A fitted model's guesses for possibly hypothetical materials (not simulated directly)

With ML-DFT (r2SCAN), we obtain for amorphous In71Nb29 oxide (remark: a learned potential made the glass) a static dielectric constant of 19.

Calculations on melt-quenched amorphous Mg₂₃Ge₁₈Te₁₅S₄₄ (at.%) with ML-DFT (r2SCAN) (remark: a learned potential made the glass) yield a static dielectric constant of 12.

Calculations on melt-quenched amorphous (HfO₂)₀.₅₉₂(Al₂O₃)₀.₂₉₆(Ta₂O₅)₀.₁₁₃ with ML-DFT (r2SCAN) (remark: a learned potential made the glass) yield a static dielectric constant of 15.

Calculations on amorphous Si54Na25B21 oxide with ML-DFT (r2SCAN) (remark: a learned potential made the glass) yield a static dielectric constant of 4.9.

With ML-DFT (r2SCAN), we obtain for amorphous Al76Mg24 oxynitride with 29% N (remark: a learned potential made the glass) a static dielectric constant of 9.

With ML-DFT (r2SCAN), we obtain for melt-quenched amorphous Ge₆As₁₆Se₇₈ (at.%) (remark: a learned potential made the glass) a static dielectric constant of 9.

Calculations on amorphous Si53Al34Y13 oxynitride with 12% N with ML-DFT (r2SCAN) (remark: a learned potential made the glass) yield a static dielectric constant of 8.

With ML-DFT (r2SCAN), we obtain for amorphous C62Ba38 oxide (remark: a learned potential made the glass) a static dielectric constant of 10.

Calculations on amorphous Ti42Ni40Al18 oxide with ML-DFT (r2SCAN) (remark: a learned potential made the glass) yield a static dielectric constant of 19.

Calculations on melt-quenched amorphous (SnO₂)₀.₇₇₃(In₂O₃)₀.₁₆(Ga₂O₃)₀.₀₆₇ with ML-DFT (r2SCAN) (remark: a learned potential made the glass) yield a static dielectric constant of 15.

With ML-DFT (r2SCAN), we obtain for melt-quenched amorphous ZrO₂–HfO₂ (82 mol% ZrO₂, 18 mol% HfO₂) (remark: a learned potential made the glass) a static dielectric constant of 23.

Calculations on melt-quenched amorphous (ZrO₂)₀.₅₂₁(Ta₂O₅)₀.₁₈₃(SiO₂)₀.₂₉₆ with ML-DFT (r2SCAN) (remark: a learned potential made the glass) yield a static dielectric constant of 15.

With ML-DFT (r2SCAN), we obtain for melt-quenched amorphous Si₀.₅₁Ta₀.₂₆Zr₀.₂₃O₀.₈₃₂N₀.₈₆₆ (remark: a learned potential made the glass) a static dielectric constant of 15.

With ML-DFT (r2SCAN), we obtain for melt-quenched amorphous B₄₄N₉O₁₀H₃₇ (at.%, 2.484 g/cc) (remark: a learned potential made the glass) a static dielectric constant of 8.

Calculations on melt-quenched amorphous (HfO₂)₀.₆₅(SiO₂)₀.₃₅ with ML-DFT (r2SCAN) (remark: a learned potential made the glass) yield a static dielectric constant of 12.

Calculations on melt-quenched amorphous (ZrO₂)₀.₅₃(WO₃)₀.₃₃(HfO₂)₀.₀₉(TeO₂)₀.₀₅ with ML-DFT (r2SCAN) (remark: a learned potential made the glass) yield a static dielectric constant of 17.

With ML-DFT (r2SCAN), we obtain for melt-quenched amorphous (SiO₂)₀.₅₄(Al₂O₃)₀.₂₇(Y₂O₃)₀.₁₉ (remark: a learned potential made the glass) a static dielectric constant of 9.

With ML-DFT (r2SCAN), we obtain for melt-quenched amorphous Si₀.₆₂W₀.₃₈O₁.₆₇₂N₀.₄₇₂ (remark: a learned potential made the glass) a static dielectric constant of 7.3.

With ML-DFT (r2SCAN), we obtain for 71.8SiO₂·12.8Ta₂O₅·9.6P₂O₅·5.8La₂O₃ glass (remark: a learned potential made the glass) a static dielectric constant of 7.0.

Calculations on amorphous Nb29Ge37Se34 with ML-DFT (r2SCAN) (remark: a learned potential made the glass) yield a static dielectric constant of 19.

Calculations on melt-quenched amorphous (ZnO)₀.₆₁(GeO₂)₀.₂(WO₃)₀.₁₉ with ML-DFT (r2SCAN) (remark: a learned potential made the glass) yield a static dielectric constant of 12.

With ML-DFT (r2SCAN), we obtain for melt-quenched amorphous (Ta₂O₅)₀.₆₅₃(CaO)₀.₃₄₇ (remark: a learned potential made the glass) a static dielectric constant of 18.

Calculations on melt-quenched amorphous (SrO)₀.₉₃(Al₂O₃)₀.₀₇ with ML-DFT (r2SCAN) (remark: a learned potential made the glass) yield a static dielectric constant of 13.

Calculations on melt-quenched amorphous (HfO₂)₀.₇₂₂(Al₂O₃)₀.₀₉₅(La₂O₃)₀.₀₈₉(ZrO₂)₀.₀₉₅ with ML-DFT (r2SCAN) (remark: a learned potential made the glass) yield a static dielectric constant of 19.

Calculations on amorphous Bi48C33La19 oxide with ML-DFT (r2SCAN) (remark: a learned potential made the glass) yield a static dielectric constant of 20.

Calculations on melt-quenched amorphous Si₀.₇₁B₀.₂₉O₁.₂₈₁N₀.₃₈₃ with ML-DFT (r2SCAN) (remark: a learned potential made the glass) yield a static dielectric constant of 4.4.

Calculations on melt-quenched amorphous (SiO₂)₀.₆₂₁(B₂O₃)₀.₂₅₅(Na₂O)₀.₁₂₄ with ML-DFT (r2SCAN) (remark: a learned potential made the glass) yield a static dielectric constant of 4.6.

Calculations on melt-quenched amorphous As₃₃Te₂₅S₄₂ (at.%) with ML-DFT (r2SCAN) (remark: a learned potential made the glass) yield a static dielectric constant of 14.

With ML-DFT (r2SCAN), we obtain for melt-quenched amorphous Al₀.₅₂Si₀.₄₅Y₀.₀₃O₁.₀₅N₀.₄₅ (remark: a learned potential made the glass) a static dielectric constant of 8.

With ML-DFT (r2SCAN), we obtain for melt-quenched amorphous Ge₅₅Te₁₉Se₂₆ (at.%) (remark: a learned potential made the glass) a static dielectric constant of 26.

With ML-DFT (r2SCAN), we obtain for melt-quenched amorphous Si₀.₅₂Sr₀.₃₂La₀.₁₆O₀.₉₀₃N₀.₄₆₅ (remark: a learned potential made the glass) a static dielectric constant of 13.

Calculations on amorphous B48Al48Si4 oxynitride with 18% N with ML-DFT (r2SCAN) (remark: a learned potential made the glass) yield a static dielectric constant of 6.4.